Neural-network predictions for real and hypothetical materials (not calculations)

With ML-r²SCAN+rVV10, we obtain for full-Heusler Co2FeAl (110)/tetragonal MnIr (112) (remark: this method failed a lab check) a work of separation W_sep of 4.3 J/m^2.
With ML-GGA-PBEsol, we obtain for HoAlGe(001) (Cmcm) an electron work function of 4.0 eV.